Estimates from a network trained on simulations for known or invented materials:

When silicon magnesium aluminum oxide glass (Mg/(Si+Mg+Al) = 0.44, Al/(Si+Mg+Al) = 0.05) is calculated with ML-r²SCAN (remark: a learned potential made the glass), the formation energy per atom (ΔEf) is -2.93 eV/atom.

We ran ML-r²SCAN on Pt2 Sr2 Ti2 V1 (space group I4̄m2) and found that its plasma energy is 2.20 eV.

We ran ML-r2SCAN+rVV10 on ZrHfON glass (30.9 at.% Zr, 11.4 at.% Hf, 4 at.% O and 53.7 at.% N) (remark: a learned potential made the glass) and found that its formation energy per atom (E_form) is -1.95 eV/atom.

We ran ML-r²SCAN on GaNb(SbO4)2 (space group C2/m) and found that its mh* is 1.64 m_0.

We ran ML-r²SCAN on the Au2 Ge2 Yb1 (001) surface (space group I4/mmm) and found that its electron work function is 4.51 eV.

When the Ir2 Sn7 Sr3 (151) surface (space group Cmmm) is calculated with ML-r²SCAN, the electron work function is 3.68 eV.

When orthorhombic Ni₂Ge(101) on cubic SrTiO₃(110) is calculated with ML-r2SCAN+rVV10 (remark: this method failed a lab check), the work of interfacial separation is 1.18 J m⁻².

We ran ML-r²SCAN on the As1 O8 S2 Tl1 (213̄4) surface (space group R3̄) and found that its specific surface energy is 0.19 J m⁻².

We ran ML-r2SCAN+rVV10 with HSE06 band edges on 1L MoSi₂N₄ contacted by RhTe₂ (remark: this method failed a lab check) and found that its n-SBH is 1.43 eV.

We ran an ML model of the study of a defect (r2SCAN, against HSE06's band edges) on the Hᵢ defect in P2 Zn1 (space group P2₁/c) (remark: further charges may be stable) and found that its ΔEf of the defect at midgap under optimal growth conditions for its formation is 1.74 eV.

When Cl9 Fe2 Ta3 (space group P3) is calculated with ML-r²SCAN, the enthalpy of formation is -1.31 eV/atom.

When the K3 Mg2 O6 Sb1 (101̄) surface (space group C2/m) is calculated with ML-r²SCAN, the specific surface energy is 0.62 J m⁻².

We ran ML-r²SCAN on the C4 Sc1 Ta1 W2 (103) surface (space group Pmmn) and found that its electron work function is 4.00 eV.

When the (11-21) surface of ZrReSi (space group P-62m) is calculated with ML-RPBE, the O adsorption energy (RPBE) is -1.95 eV.

We ran ML-HSE06 with spin-orbit coupling where it matters, averaged at 300 K, over all directions on Hf2ZnCdAg4Te4S4 (space group R3m) and found that its ⟨mh*⟩ (HSE06) is 0.40 m_0.

We ran ML-DD-RSH-CAM on the Mg_Al defect in Al3 N1 O3 (space group R3̄m) (remark: further charges may be stable) and found that its charge-state transition level (0/-1) referenced to the VBM is 1.77 eV.

We ran ML-r²SCAN on Ag18 Mn1 Ti8 (space group P6/mmm) and found that its shear modulus G is 40.0 GPa.

When O4 Si1 U1 (space group I4₁/amd) is calculated with ML-r2SCAN+U (remark: without LO-TO splitting), the highest optical phonon frequency at Γ is 956 cm-1.

When Ag1 Au7 In2 Sb2 (space group C2/m) is calculated with ML-r²SCAN, the plasma energy is 5.36 eV.

When the Ge3 Mg1 O14 Si1 Sn4 (112̄) surface (space group P1) (from the bulk band edges) is calculated with ML-HSE06, the VBM depth below vacuum is 6.28 eV.

When amorphous Hf43Te35Al22 oxide is calculated with ML-r2SCAN+rVV10 (remark: a learned potential made the glass), the formation energy per atom (E_form) is -2.68 eV/atom.

We ran ML-HSE06 on As1 Ba1 Na1 O6 Re1 (space group C2) and found that its predicted electronic band gap is 2.29 eV.

We ran ML-r²SCAN on Mo3Fe on amorphous HfO2 (remark: a learned potential made the glass; this method failed a lab check) and found that its effective metal work function is 3.88 eV.

When Al1 Co2 Ge1 (space group P6̄m2) is calculated with ML-r²SCAN, the compression modulus is 160 GPa.